## monolayer SnS on NiAl(110)
ML-r2SCAN+rVV10 results
unrelaxed work of separation: 1.1 J/m²

## monolayer MoSe2 on W(111)
ML-r2SCAN+rVV10 results
unrelaxed work of separation: 1.7 J/m²

## Y(0001)/monolayer GaSe junction
ML-r2SCAN+rVV10 results
unrelaxed work of separation: 4.7 J/m²

## Bi(0001)/monolayer MoSe2 junction
ML-r2SCAN+rVV10 results
unrelaxed work of separation: 0.3 J/m²

## Ti(0001)/monolayer MoSSe (S side down) junction
ML-r2SCAN+rVV10 results
unrelaxed work of separation: 3.1 J/m²

## V(110)/monolayer WSSe (Se side down) junction
ML-r2SCAN+rVV10 results
unrelaxed work of separation: 1.5 J/m²

## AuIn2(111)/monolayer MoSe2 junction
ML-r2SCAN+rVV10 results
unrelaxed work of separation: 0.4 J/m²

## monolayer SnSe on TiN(100)
ML-r2SCAN+rVV10 results
unrelaxed work of separation: 0.8 J/m²

## Zn(10-10)/monolayer PtS2 junction
ML-r2SCAN+rVV10 results
unrelaxed work of separation: 0.5 J/m²

## As(0001)/monolayer ZrSe2 junction
ML-r2SCAN+rVV10 results
unrelaxed work of separation: 0.3 J/m²

## Pb(111)/monolayer arsenene junction
ML-r2SCAN+rVV10 results
unrelaxed work of separation: 0.4 J/m²

## As(0001)/monolayer PtTe2 junction
ML-r2SCAN+rVV10 results
unrelaxed work of separation: 0.3 J/m²